non-crystalline 39.9Ta2O5–33.6SiO2–26.6HfO2 (mol%) by ML-r2SCAN (remark: a learned potential made the glass) → static k value 12.9
non-crystalline Hf10Se70S20 by ML-r2SCAN (remark: a learned potential made the glass) → static k value 9.0
non-crystalline Sc45S33Ag22 by ML-r2SCAN (remark: a learned potential made the glass) → static k value 19.1
non-crystalline Ge7Se70Te23 by ML-r2SCAN (remark: a learned potential made the glass) → static k value 14.3
non-crystalline P41Ge9Se50 by ML-r2SCAN (remark: a learned potential made the glass) → static k value 9.6
non-crystalline 83.5CaO-9.9P2O5-6.6TiO2 (mol%) by ML-r2SCAN (remark: a learned potential made the glass) → static k value 12.3
amorphous Y45Fe43P12 oxide by ML-r2SCAN (remark: a learned potential made the glass) → static k value 15.3
non-crystalline 64.6TiO2–20.1BaO–5.8Ga2O3–9.5ZrO2 (mol%) by ML-r2SCAN (remark: a learned potential made the glass) → static k value 21.2
non-crystalline 78GeO2-12HfO2-10SiO2 (mol%) by ML-r2SCAN (remark: a learned potential made the glass) → static k value 6.59
non-crystalline 51.9TiO2–15.6La2O3–14.3Nb2O5–18.2GeO2 (mol%) by ML-r2SCAN (remark: a learned potential made the glass) → static k value 22.5
non-crystalline 55P2O5–45SrO (mol%) by ML-r2SCAN (remark: a learned potential made the glass) → static k value 6.75
non-crystalline 54HfO2–34ZnO–12ZrO2 (mol%) by ML-r2SCAN (remark: a learned potential made the glass) → static k value 18.7